Values estimated by a neural network for known or invented materials (not simulated directly).

ML-r2SCAN+rVV10 run on zirconium trisulfide monolayer contacted by copper(111) finished: Wad (unrelaxed) = 1.50 J m⁻²
ML-r2SCAN+rVV10 run on lead iodide monolayer contacted by copper(111) finished: Wad (unrelaxed) = 0.42 J m⁻²
ML-r2SCAN+rVV10 run on monolayer ZrNCl on RhTe2 finished: Wad (unrelaxed) = 0.22 J m⁻²
ML-r2SCAN+rVV10 run on monolayer PtS2 on VTe2 finished: Wad (unrelaxed) = 0.29 J m⁻²
ML-r2SCAN+rVV10 run on α-In2Se3 monolayer (tetrahedral indium down) contacted by molybdenum disilicide (110) finished: Wad (unrelaxed) = 1.41 J m⁻²
ML-r2SCAN+rVV10 run on zirconium disulfide monolayer contacted by vanadium ditelluride finished: Wad (unrelaxed) = 0.28 J m⁻²
ML-r2SCAN+rVV10 run on hafnium disulfide monolayer contacted by cadmium(0001) finished: Wad (unrelaxed) = 0.52 J m⁻²
ML-r2SCAN+rVV10 run on gallium telluride monolayer contacted by dicalcium nitride finished: Wad (unrelaxed) = 1.48 J m⁻²
ML-r2SCAN+rVV10 run on monolayer WSi2N4 on Sb(01-12) finished: Wad (unrelaxed) = 0.32 J m⁻²
ML-r2SCAN+rVV10 run on arsenene monolayer contacted by gold(110) finished: Wad (unrelaxed) = 1.00 J m⁻²
ML-r2SCAN+rVV10 run on α-In2Se3 monolayer (tetrahedral indium down) contacted by palladium(100) finished: Wad (unrelaxed) = 1.85 J m⁻²
ML-r2SCAN+rVV10 run on monolayer WSSe (S side down) on Al(110) finished: Wad (unrelaxed) = 0.59 J m⁻²